These calculated values have been blurred a little, so none is exact

| compound | space group | system | theory | binding energy E_b for neutral pair from neutral constituents (> 0 is attractive) [eV] |
|---|---|---|---|---|
| polar orthorhombic hafnium(IV) oxide | Pca21, #29 | O vacancy adjacent to Hf-site Si | approximate DFT-HSE06 | 0.44 |